Surrogate-model predictions for possibly hypothetical materials (not calculations).

Task: estimate the ML-HSE06 + SOC result for the Ga$_{0.375}$Al$_{0.625}$N/In$_{0.25}$Al$_{0.125}$Ga$_{0.625}$N heterojunction, (0001) orientation, at the in-plane lattice constant of GaN (remark: this method failed a lab check).
Answer: electron barrier from the first layer into the second -1.25 eV

Q: What does ML-r²SCAN give for Al3 Nb15 Sn2 in P4mm?
A: The shear modulus is 46.7 GPa.

Q: What does ML-HSE06 + SOC give for the gallium antimonide/Ga$_{0.5625}$Al$_{0.4375}$Sb heterojunction, (001) orientation, at the in-plane lattice constant of InAs (remark: this method failed a lab check)?
A: The hole barrier from the first layer into the second is 0.19 eV.

Q: What does ML-r²SCAN give for a film of PdRh on hafnium silicate (remark: a learned potential made the glass; this method failed a lab check)?
A: The effective work function is 5.02 eV.